{"compound": "sodium iron praseodymium hydride NaFePrH6", "space_group": "P63", "method": "ML-r²SCAN", "me* (∥ ab) [m0]": 1.40}
{"compound": "RbPaP2", "space_group": "R-3m", "method": "ML-r²SCAN+rVV10", "me* (∥ ab) [m0]": 6.4}
{"compound": "calcium manganese copper arsenide Ca3Mn2Cu2As4", "space_group": "P-3m1", "method": "ML-r²SCAN", "me* (∥ ab) [m0]": 0.67}
{"compound": "HfTa(PO4)3", "space_group": "R3c", "method": "ML-r²SCAN", "me* (∥ ab) [m0]": 4.3}
{"compound": "K2UTeO6", "space_group": "I4/mmm", "method": "ML-r²SCAN+U", "me* (∥ ab) [m0]": 16.2}
{"compound": "Rb3La(AsO4)2", "space_group": "P-3m1", "method": "ML-r²SCAN", "me* (∥ ab) [m0]": 0.46}
{"compound": "CsSbSeO6", "space_group": "P-31c", "method": "ML-r²SCAN", "me* (∥ ab) [m0]": 0.53}
{"compound": "BaPb2O2Cl2", "space_group": "P4/mbm", "method": "ML-r²SCAN", "me* (∥ ab) [m0]": 0.49}
{"compound": "La2BiAsPbS7", "space_group": "R-3m", "method": "ML-r²SCAN+rVV10", "me* (∥ ab) [m0]": 0.42}
{"compound": "Sc8Al4PRu3O24", "space_group": "P3", "method": "ML-r²SCAN+U", "me* (∥ ab) [m0]": 11.6}
{"compound": "barium bismuth niobium oxide Ba2BiNbO6", "space_group": "R3", "method": "ML-r²SCAN", "me* (∥ ab) [m0]": 1.20}
{"compound": "BaGa2Te4", "space_group": "P4/nbm", "method": "ML-r²SCAN+rVV10", "me* (∥ ab) [m0]": 0.253}
{"compound": "K3As2I6Cl3", "space_group": "P-3m1", "method": "ML-r²SCAN+rVV10", "me* (∥ ab) [m0]": 0.31}
{"compound": "CrNi3Cl8O24", "space_group": "R3m", "method": "ML-r²SCAN+U", "me* (∥ ab) [m0]": 14.1}
{"compound": "Ra5(PO4)3Br", "space_group": "P63/m", "method": "ML-r²SCAN", "me* (∥ ab) [m0]": 0.44}
{"compound": "aluminum cerium bromide Al2CeBr6", "space_group": "P-31m", "method": "ML-r²SCAN+rVV10", "me* (∥ ab) [m0]": 33}
{"compound": "rubidium calcium cerium bromide RbCaCeBr6", "space_group": "P-31c", "method": "ML-r²SCAN+U", "me* (∥ ab) [m0]": 47}
{"compound": "francium sodium iridium fluoride FrNaIrF6", "space_group": "P312", "method": "ML-r²SCAN", "me* (∥ ab) [m0]": 30}
{"compound": "radium tin oxide RaSn3O4", "space_group": "P-62c", "method": "ML-r²SCAN", "me* (∥ ab) [m0]": 0.75}
{"compound": "lithium magnesium aluminum oxide LiMg2AlO4", "space_group": "I-42m", "method": "ML-r²SCAN", "me* (∥ ab) [m0]": 0.44}
{"compound": "Ni3GeO6", "space_group": "R3", "method": "ML-r²SCAN+U", "me* (∥ ab) [m0]": 3.0}
{"compound": "Rb3Ca2Si2H9Pb", "space_group": "P4mm", "method": "ML-r²SCAN", "me* (∥ ab) [m0]": 0.52}
{"compound": "NaLiCO3", "space_group": "P-62m", "method": "ML-r²SCAN", "me* (∥ ab) [m0]": 0.82}
{"compound": "Rb2SiF6 (rubidium hexafluorosilicate)", "space_group": "P63mc", "method": "ML-r²SCAN", "me* (∥ ab) [m0]": 0.53}